Machine-learning estimates, not calculations

cubic GaP, complex of Ge at the Ga position and Ge at the Ga position (Ge_Ga–Ge_Ga) by ML-hybrid DFT (HSE06) → E_b (positive if bound) for neutral defects -0.33 eV
2H-WS2 (space group P63/mmc), Lu on W's site next to interstitial N by estimated hybrid DFT (HSE06) → E_b (positive if bound) for neutral defects 1.48 eV
diamond-cubic Ge (space group Fd-3m, #227), complex of the Ni interstitial and the vanadium interstitial by ML-estimated hybrid DFT (HSE06) → E_b (positive if bound) for neutral defects 0.4 eV
Si2N2O (space group Cmc21), P on N's site next to S on O's site by surrogate hybrid DFT (HSE06) → E_b (positive if bound) for P_N^{•} + S_O^{×} ⇌ (P_N–S_O)^{•} 0.44 eV
zinc-blende GaAs (space group F-43m), F on As's site next to La on Ga's site by ML-estimated hybrid DFT (HSE06) → E_b (positive if bound) for F_As^{••} + La_Ga^{×} ⇌ (F_As–La_Ga)^{••} 1.05 eV
bixbyite In2O3 (space group Ia-3), Ge on In's site next to interstitial C by surrogate hybrid DFT (HSE06) → E_b (positive if bound) for Fermi energy at the conduction band edge 0.96 eV
w-AlN, complex of Si at the Al position and the Cr interstitial (Si_Al–Cr_i) by ML-estimated hybrid DFT (HSE06) → E_b (positive if bound) for neutral defects 1.33 eV
β-Si3N4, complex of B at the Si position and Zr at the Si position (B_Si–Zr_Si) by surrogate hybrid DFT (HSE06) → E_b (positive if bound) for B_Si′ + Zr_Si′ ⇌ (B_Si–Zr_Si)′′ -0.11 eV
zinc-blende ZnSe, complex of Sc at the Zn position and W at the Zn position (Sc_Zn–W_Zn) by surrogate hybrid DFT (HSE06) → E_b (positive if bound) for Sc_Zn^{•} + W_Zn^{•} ⇌ (Sc_Zn–W_Zn)^{••} -0.18 eV
ZB InP, complex of the F interstitial and the Na interstitial (F_i–Na_i) by estimated hybrid DFT (HSE06) → E_b (positive if bound) for Fermi energy at mid-gap 0.55 eV
InGaZnO4 (space group P2/m, #10), complex of Nb at the Zn position and Ti at the Ga position (Nb_Zn–Ti_Ga), ordered alloy structure by surrogate hybrid DFT (HSE06) → E_b (positive if bound) for Nb_Zn^{•••} + Ti_Ga^{•} ⇌ (Nb_Zn–Ti_Ga)^{••••} -0.71 eV
rutile TiO2, complex of La at the Ti position and Na at the Ti position (La_Ti–Na_Ti) by ML-estimated hybrid DFT (HSE06) → E_b (positive if bound) for Fermi level at the host's own trapped hole's level 0.66 eV
α-Al2O3, complex of Ca at the Al position and the Ni interstitial (Ca_Al–Ni_i) by surrogate hybrid DFT (HSE06) → E_b (positive if bound) for neutral defects 4.15 eV
alpha-quartz SiO2 (space group P3221, #154), complex of the Be interstitial and the K interstitial (Be_i–K_i) by ML-hybrid DFT (HSE06) → E_b (positive if bound) for Fermi energy at the valence band edge -1.49 eV
beta-Ga2O3 (space group C2/m, #12), complex of Na at the Ga position and Zn at the Ga position (Na_Ga–Zn_Ga) by ML-predicted hybrid DFT (HSE06) → E_b (positive if bound) for Na_Ga^{×} + Zn_Ga^{×} ⇌ (Na_Ga–Zn_Ga)^{×} 0.75 eV
CuAu-I ordered In0.5Ga0.5As, complex of Te at the As position and W at the Ga position (Te_As–W_Ga), ordered alloy structure by ML-hybrid DFT (HSE06) → E_b (positive if bound) for neutral defects -0.12 eV
diamond cubic Si (space group Fd-3m), interstitial Cr next to interstitial H by ML-hybrid DFT (HSE06) → E_b (positive if bound) for Fermi energy at the valence band edge 0.26 eV
rhombohedral LaAlO3, complex of Cl at the O position and Sr at the La position (Cl_O–Sr_La) by surrogate hybrid DFT (HSE06) → E_b (positive if bound) for neutral defects 5.42 eV
cubic BN, complex of Zr at the B position and the N self-interstitial (Zr_B–N_i) by ML-hybrid DFT (HSE06) → E_b (positive if bound) for Fermi energy at the valence band edge -0.63 eV
diamond (C), complex of the Ni interstitial and the O interstitial (Ni_i–O_i) by estimated hybrid DFT (HSE06) → E_b (positive if bound) for Ni_i^{×} + O_i^{×} ⇌ (Ni_i–O_i)^{×} 1.63 eV
2H-MoS2, complex of C at the Mo position and the H interstitial (C_Mo–H_i) by surrogate hybrid DFT (HSE06) → E_b (positive if bound) for C_Mo′ + H_i^{×} ⇌ (C_Mo–H_i)′ 2.64 eV
ordered Hf0.5Zr0.5O2 (space group Pc, #7), complex of Si at the Zr position and Ta at the Hf position (Si_Zr–Ta_Hf), ordered alloy structure by ML-predicted hybrid DFT (HSE06) → E_b (positive if bound) for Fermi energy at mid-gap 0.34 eV
rutile GeO2, complex of F at the O position and Mn at the Ge position (F_O–Mn_Ge) by ML-predicted hybrid DFT (HSE06) → E_b (positive if bound) for Fermi energy at mid-gap 0.18 eV
HfO2 (space group Pca21, #29), complex of Zr at the Hf position and the Cu interstitial (Zr_Hf–Cu_i) by surrogate hybrid DFT (HSE06) → E_b (positive if bound) for Zr_Hf^{×} + Cu_i^{••} ⇌ (Zr_Hf–Cu_i)^{••} 0.03 eV
CaF2 (space group Fm-3m, #225), complex of Al at the Ca position and N at the F position (Al_Ca–N_F) by ML-estimated hybrid DFT (HSE06) → E_b (positive if bound) for Al_Ca^{•} + N_F^{•} ⇌ (Al_Ca–N_F)^{••} 0.64 eV
MgO (space group Fm-3m), C on Mg's site next to interstitial F by surrogate hybrid DFT (HSE06) → E_b (positive if bound) for C_Mg^{••} + F_i′ ⇌ (C_Mg–F_i)^{•} 2.39 eV
beta-SiC, complex of a C-site vacancy and the Si self-interstitial (V_C–Si_i) by ML-predicted hybrid DFT (HSE06) → E_b (positive if bound) for neutral defects 4.41 eV
α-GaN, complex of Se at the N position and Se at the N position (Se_N–Se_N) by ML-estimated hybrid DFT (HSE06) → E_b (positive if bound) for Se_N^{•} + Se_N^{•} ⇌ (Se_N–Se_N)^{••} -0.44 eV
monoclinic ZrO2 (space group P21/c), As on Zr's site next to interstitial F by ML-estimated hybrid DFT (HSE06) → E_b (positive if bound) for Fermi energy at mid-gap 0.56 eV
cubic Y2O3 (space group Ia-3, #206), complex of Be at the Y position and Cd at the Y position (Be_Y–Cd_Y) by ML-estimated hybrid DFT (HSE06) → E_b (positive if bound) for Be_Y′ + Cd_Y′′′ ⇌ (Be_Y–Cd_Y)′′′′ -0.25 eV
zinc-blende Si0.5Ge0.5, complex of Bi at the Si position and a Ge-site vacancy (Bi_Si–V_Ge), ordered alloy structure by surrogate hybrid DFT (HSE06) → E_b (positive if bound) for Fermi energy at the conduction band edge 2.12 eV
zinc-blende CdTe, complex of Na at the Cd position and S at the Te position (Na_Cd–S_Te) by surrogate hybrid DFT (HSE06) → E_b (positive if bound) for Fermi energy at the valence band edge 0.39 eV